Estimated by a model fitted to DFT

Within surrogate DFT (r2SCAN), diffusion of interstitial Be in zinc blende ZnSe (net charge 0) is found to have a migration barrier of 0.75 eV.

Within surrogate DFT (r2SCAN), diffusion of interstitial Zr in 4H-SiC (doubly positive) is found to have a migration barrier of 2.32 eV.